Approximate values from a learned model

ML-r²SCAN+rVV10 with HSE06 band edges run on BaMg₂Bi₂(0001) [P3̄m1] on top of Mg₂V₂O₇(001) [P1̄] finished: valence offset (film less substrate) = 4.3 eV
ML-r2SCAN run on Hf in P6₃/mmc, no. 194, isolated Ni impurity finished: heat of solution from its element = 0.7 eV
ML-r2SCAN run on FeNi₅Au₂ in I4/mmm, no. 139 finished: plasma frequency = 5.4 eV
ML-r²SCAN+rVV10 with HSE06 band edges run on I41/a CaZnF4(112) on Pca21 HfO2(100) finished: valence offset (film less substrate) = -1.8 eV
ML-r2SCAN run on Li₂Ra₃HgP₂S₂ in P3̄m1, no. 164, neutral missing S atom (v_S), S-rich finished: formation energy = 4.9 eV
ML-r²SCAN+rVV10 run on P63/m Si3N4(10-10) on Fm-3m SrS(100) (remark: this method failed a lab check) finished: work of separation = 1.3 J/m²
ML-r²SCAN+rVV10 run on Zr3Br2Cl4 in P3m1 finished: hole mass = 0.7 m_e
ML-r²SCAN with hybrid band edges run on a-BGaO₃/GaAs interface (remark: a learned potential made the glass; this method failed a lab check) finished: electron barrier = 1.4 eV
ML-RPBE run on La₃RhGe₂ in Pnma, no. 62, (112)-oriented surface finished: adsorption energy of CO by RPBE = -1.7 eV
ML-r²SCAN+U run on ThP₄O₁₂ in P1̄, no. 2, (001)-oriented surface finished: ionization potential = 8.5 eV
ML-r2SCAN run on ordered Sn₀.₈Ge₀.₂Te₀.₈Se₀.₂ in R3m, no. 160, (011̄2)-oriented surface finished: surface energy = 0.2 J/m2
ML-r2SCAN run on HfTa on amorphous ZrO2 (remark: a learned potential made the glass; this method failed a lab check) finished: effective work function = 3.8 eV
ML-HSE06 run on LaSiTe3 in P21/c finished: estimated band gap = 1.9 eV
ML-HSE06 run on Cu₂VO₃(PO₄) in Cm, no. 8 finished: estimated band gap = 3.7 eV
ML-r2SCAN run on K₅CsH₆ in C2/m, no. 12 finished: estimated band gap = 3.6 eV
ML-r²SCAN+rVV10 run on W(100) [Im3̄m]/SnO₂(100) [P4₂/mnm] (remark: this method failed a lab check) finished: work of separation = 4.1 J/m²